Al38VN39 (space group P31m), N vacancy (Vac_N) by ML-HSE06 (remark: further charges may be stable) → trap level E_t − E_v (+/0) 2.69 eV